Formula; Theory; Remark; Formation energy [eV per atom]
amorphous Mg73Sb21Sc6 oxide; ML-DFT (r2SCAN); a learned potential made the glass; -2.6
glassy Ge₂₈Sb₁₃Si₁₆Te₃₄Se₉; ML-r2SCAN+D3; a learned potential made the glass; 0.0
amorphous As24Si16S60; ML-r2SCAN+D3; a learned potential made the glass; -0.3
glassy 91GeO₂-9SrO (mol%); ML-DFT (r2SCAN); a learned potential made the glass; -2.2
amorphous Si60Sr32Al8 oxide; ML-DFT (r2SCAN); a learned potential made the glass; -3.1
glassy Ga₉Sb₁₃Ge₆S₇₂; ML-r2SCAN+D3; a learned potential made the glass; -0.2
glassy Sb₂₂Ga₁₇As₂₂Te₃₂Se₇; ML-r2SCAN+D3; a learned potential made the glass; -0.1
glassy Al₀.₆₉Si₀.₂₆La₀.₀₅O₀.₉₀₂N₀.₄₈₆; ML-DFT (r2SCAN); a learned potential made the glass; -2.4
glassy 85.1SiO₂-12.3MgO-2.6Y₂O₃ (mol%); ML-DFT (r2SCAN); a learned potential made the glass; -2.9
glassy Si₂₂Ge₄Se₇₄; ML-r2SCAN+D3; a learned potential made the glass; -0.3
amorphous Te94Al6 oxynitride with 10% N; ML-DFT (r2SCAN); a learned potential made the glass; -1.4
amorphous Al56Se44 oxynitride with 34% N; ML-DFT (r2SCAN); a learned potential made the glass; -1.9
amorphous Al71Si17Sc12 oxide; ML-DFT (r2SCAN); a learned potential made the glass; -3.2
glassy Si₂₇Sb₅Te₆₈; ML-r2SCAN+D3; a learned potential made the glass; 0.0
amorphous As57Se43; ML-r2SCAN+D3; a learned potential made the glass; 0.0
glassy Ta₀.₆₅Si₀.₃₅O₁.₉₆₁N₀.₂₄₂; ML-DFT (r2SCAN); a learned potential made the glass; -2.7
amorphous Si67Al30Y3 oxide; ML-DFT (r2SCAN); a learned potential made the glass; -3.0
glassy Ga₂₀Sc₇Te₆₃Se₁₀; ML-r2SCAN+D3; a learned potential made the glass; -0.2
glassy As₁₆Zn₇Ge₁₀Te₄₄S₂₃; ML-r2SCAN+D3; a learned potential made the glass; -0.1
glassy 73SiO₂-27MgO (mol%); ML-DFT (r2SCAN); a learned potential made the glass; -2.9
glassy Si₀.₉₇Al₀.₀₃O₁.₅₄₄N₀.₂₉₄; ML-DFT (r2SCAN); a learned potential made the glass; -2.5
amorphous Sb85Ta15 oxynitride with 9% N; ML-DFT (r2SCAN); a learned potential made the glass; -1.8
glassy 44.7Y₂O₃-28.8MgO-19.7SiO₂-6.8Ta₂O₅ (mol%); ML-DFT (r2SCAN); a learned potential made the glass; -3.4
amorphous Si27Ge18Se55; ML-r2SCAN+D3; a learned potential made the glass; -0.2
glassy Si₀.₅₁Sc₀.₄₉O₁.₂₇₆N₀.₃₁₉; ML-DFT (r2SCAN); a learned potential made the glass; -2.9
glassy As₂₄Ge₁₁Sb₈S₄₅Se₁₂; ML-r2SCAN+D3; a learned potential made the glass; -0.1
glassy 74.2SiO₂-23.3Ta₂O₅-2.5La₂O₃ (mol%); ML-DFT (r2SCAN); a learned potential made the glass; -3.0
amorphous Ga74Ta26 oxide; ML-DFT (r2SCAN); a learned potential made the glass; -2.5
glassy 56.9Al₂O₃-26.6La₂O₃-16.5SiO₂ (mol%); ML-DFT (r2SCAN); a learned potential made the glass; -3.3
glassy 60.1SiO₂-24.5Sc₂O₃-15.4Al₂O₃ (mol%); ML-DFT (r2SCAN); a learned potential made the glass; -3.2
glassy Sc₀.₆Mg₀.₄O₀.₇₉₁N₀.₃₃₉; ML-DFT (r2SCAN); a learned potential made the glass; -2.5
amorphous La40Si36Eu18Al6 oxide; ML-DFT (r2SCAN); a learned potential made the glass; -3.3